# Output of a DFT surrogate for materials that may not exist (not first-principles results)

At the ML-r2SCAN+rVV10 level, R-3m Bi2GeTe4(0001) on R-3 BaSnF6(11-20) (remark: this method failed a lab check) shows a work of separation of 0.19 J/m².